Approximate values from a learned model for materials that may not exist (not calculations):

## Bi1 In1 O4 (P2_1/c, monoclinic)
ML-DFT-r2SCAN results
shear elastic modulus: 65 GPa

## Al1 Nb1 Pd2(221) surface (Cmcm, orthorhombic)
ML-DFT-r2SCAN results
surface energy σ: 1.83 J m-2

## Au1 Ba9 Ga2 Ge2 In1 (P4/mmm, tetragonal)
ML-r2SCAN, quasi-harmonic to first order results
αV/3 at 300 K (r2SCAN): 18.1 ×10⁻⁶ K⁻¹

## CdMgSe (Cd fraction 0.5)/AlAsP (P fraction 0.4375) interface, pseudomorphic on InP(001)
ML-HSE06 + spin-orbit coupling results
remark: this method failed a lab check
conduction-band edge of AlAs0.5625P0.4375 above that of Cd0.5Mg0.5Se: 0.11 eV

## amorphous Al49Zr43Sc8 oxide
ML-r2SCAN+rVV10 results
remark: a learned potential made the glass
density: 4.38 g cm⁻³

## Cu2 Ge2 Te1 (P2/m, monoclinic)
ML-DFT-r2SCAN results
shear elastic modulus: 25.7 GPa

## As1 Mg1 Tl1 (P4/nmm, tetragonal), vacant thallium site
ML-r2SCAN with HSE06 band edges results
remark: further charges may be stable
(1+/0) donor level above the valence band: 0.01 eV

## Cu10 Ga2 In1 Ni7 (Pbam, orthorhombic)
ML-DFT-r2SCAN results
formation enthalpy: -0.08 eV/atom

## S3 Sc4 Te3 (R3m, rhombohedral), vacant tellurium site
ML-DD-RSH-CAM results
remark: further charges may be stable
(1+/0) donor level above the valence band: 1.04 eV

## Hf2Sc3GaN5 (Pbcn)
ML-DFT-r2SCAN results
shear elastic modulus: 134 GPa

## As2 S4 Si1 (C2, monoclinic)
ML-r2SCAN+rVV10 results
formation enthalpy: -0.33 eV/atom

## Mg1 Sr4 Zn3 (Pmm2, orthorhombic)
ML-DFT-r2SCAN results
predicted bandgap: 0.00 eV

## Li3SbO4 (I-43m), Sb on Li's site
ML-DFT-HSE06 results
remark: further charges may be stable
acceptor ionization energy (0/1−): 4.37 eV

## Na2 Np1 Pb3 S6 (P-6, hexagonal)
ML-r2SCAN+rVV10 results
effective mass of holes: 1.05 m_e

## Sr3Al2O6 (tristrontium aluminate) (P2_1/c, monoclinic)
ML-DFT-r2SCAN results
formation enthalpy: -3.18 eV/atom

## HfSi2(010)/BaZrO3(100) Schottky contact
ML-r2SCAN+rVV10 with HSE06 band edges results
remark: this method failed a lab check
Schottky barrier height for electrons: 0.87 eV

## amorphous Ge69C31 oxynitride with 28% N
an ML model of a learned potential results
density: 3.59 g cm⁻³

## Er1 Rb1 Se3 Zn1 (Cmcm, orthorhombic), substitutional tin on the selenium site
an ML model of the study of a defect (r2SCAN+rVV10, against HSE06's band edges, with one trapped carrier's self-interaction removed) results
remark: further charges may be stable
defect formation energy at mid-gap under the most favorable growth conditions: 2.48 eV

## amorphous As17Si13Ge47Te23
an ML model of a learned potential results
density: 4.83 g cm⁻³

## Ca5RhPd2 (Pbam)
ML-DFT-r2SCAN results
formation enthalpy: -0.48 eV/atom

## Ga1 Li1 Zn1(10-10) surface (P6_3/mmc, hexagonal)
ML-DFT-r2SCAN results
electron work function: 3.36 eV

## Ag2HgSiTe2Se2 (C2), Se vacancy
ML-r2SCAN+rVV10 with HSE06 band edges results
remark: further charges may be stable
acceptor ionization energy (0/1−): 0.80 eV

## CaWO4(001) grown on P(010)
ML-r2SCAN+rVV10 results
remark: this method failed a lab check
ideal work of separation: 0.30 J m-2

## Sr2GaTaO6 (strontium gallium tantalate) (P2_1/c, monoclinic)
ML-DFT-r2SCAN results
ε∞ (r2SCAN): 4.18